Estimated by a model fitted to DFT

1. zinc blende InP, La(In)–Na(i) complex: ML-predicted HSE06 binding energy E_b for neutral defects (> 0 is attractive) 0.08 eV
2. α-BeO, F(O)–Nb(Be) complex: surrogate HSE06 binding energy E_b for (F(O)-Nb(Be))³⁻ formed from F(O)⁻ + Nb(Be)²⁻ (> 0 is attractive) 2.86 eV
3. InGaZnO4 in P2/m, Hf on In's site next to Mg on In's site, an ordered alloy: ML-predicted HSE06 binding energy E_b for (Hf(In)-Mg(In))⁰ formed from Hf(In)⁺ + Mg(In)⁻ (> 0 is attractive) 0.44 eV
4. cubic Y2O3 in Ia-3, #206, Cl(O)–Nb(Y) complex: surrogate HSE06 binding energy E_b for neutral defects (> 0 is attractive) 0.78 eV
5. h-BN in P63/mmc, #194, Si(B)–K(i) complex: estimated HSE06 binding energy E_b for (Si(B)-K(i))²⁺ formed from Si(B)⁺ + K(i)⁺ (> 0 is attractive) -0.66 eV
6. sapphire (Al2O3), Fe(Al)–Na(Al) complex: estimated HSE06 binding energy E_b for neutral defects (> 0 is attractive) 1.33 eV
7. 4H-SiC, Ga(Si)–Ta(Si) complex: ML-predicted HSE06 binding energy E_b for (Ga(Si)-Ta(Si))⁰ formed from Ga(Si)⁻ + Ta(Si)⁺ (> 0 is attractive) 0.58 eV
8. rutile TiO2 in P42/mnm, #136, In(Ti)–Co(i) complex: ML-predicted HSE06 binding energy E_b for neutral defects (> 0 is attractive) 2.97 eV
9. cubic GaP, Be(Ga)–Ca(Ga) complex: ML-HSE06 binding energy E_b for neutral defects (> 0 is attractive) 0.28 eV
10. romarchite (SnO), Br(O)–O(i) complex: estimated HSE06 binding energy E_b for (Br(O)-O(i))⁻ formed from Br(O)⁺ + O(i)²⁻ (> 0 is attractive) 0.71 eV
11. diamond cubic Si, C(i)–Cl(i) complex: surrogate HSE06 binding energy E_b for (C(i)-Cl(i))⁰ formed from C(i)⁻ + Cl(i)⁺ (> 0 is attractive) 2.15 eV
12. monoclinic HfO2 in P21/c, Si on Hf's site next to interstitial Li: ML-estimated HSE06 binding energy E_b for neutral defects (> 0 is attractive) 1.8 eV
13. cubic CdTe, Ge(Cd)–F(i) complex: surrogate HSE06 binding energy E_b for (Ge(Cd)-F(i))⁻ formed from Ge(Cd)⁰ + F(i)⁻ (> 0 is attractive) 0.21 eV
14. wurtzite GaN in P63mc, #186, Li(Ga)–C(i) complex: ML-HSE06 binding energy E_b for E_F at the CBM (> 0 is attractive) 0.89 eV
15. beta-Ga2O3, Ca(Ga)–Cl(i) complex: ML-predicted HSE06 binding energy E_b for (Ca(Ga)-Cl(i))⁺ formed from Ca(Ga)⁰ + Cl(i)⁺ (> 0 is attractive) 0.67 eV
16. hexagonal La2O3 in P-3m1, F on O's site next to Zr on La's site: ML-predicted HSE06 binding energy E_b for (F(O)-Zr(La))⁰ formed from F(O)⁺ + Zr(La)⁻ (> 0 is attractive) 0.35 eV
17. cubic BAs in F-43m, Si on B's site next to Zr on B's site: ML-HSE06 binding energy E_b for E_F at the VBM (> 0 is attractive) -0.38 eV
18. alpha-quartz GeO2, N(O)–Cu(i) complex: ML-estimated HSE06 binding energy E_b for neutral defects (> 0 is attractive) 3.25 eV
19. baddeleyite (ZrO2), Mo(Zr)–Ta(Zr) complex: ML-HSE06 binding energy E_b for (Mo(Zr)-Ta(Zr))⁻ formed from Mo(Zr)⁻ + Ta(Zr)⁰ (> 0 is attractive) 0.14 eV
20. β-Si3N4 in P63/m, Hf on Si's site next to a vacancy of N: estimated HSE06 binding energy E_b for (Hf(Si)-v(N))³⁻ formed from Hf(Si)⁻ + v(N)²⁻ (> 0 is attractive) 2.28 eV
21. hafnon (HfSiO4), Al(Si)–Sn(Si) complex: ML-HSE06 binding energy E_b for E_F at the CBM (> 0 is attractive) -0.43 eV
22. wurtzite AlN, Mg(Al)–Nb(Al) complex: ML-estimated HSE06 binding energy E_b for neutral defects (> 0 is attractive) 3.84 eV
23. tungstenite (WS2) in P63/mmc, #194, Be(W)–Be(W) complex: estimated HSE06 binding energy E_b for (Be(W)-Be(W))²⁻ formed from Be(W)⁻ + Be(W)⁻ (> 0 is attractive) 0.57 eV
24. CuAu-I ordered InGaAs2 in P-4m2, #115, Li(Ga)–Sr(Ga) complex, an ordered alloy: estimated HSE06 binding energy E_b for E_F at the VBM (> 0 is attractive) 0.62 eV